ZrNiPdSn (F-43m) by ML-DFT (r2SCAN) => Fermi velocity vF (rms) 4.60 ×10⁵ m/s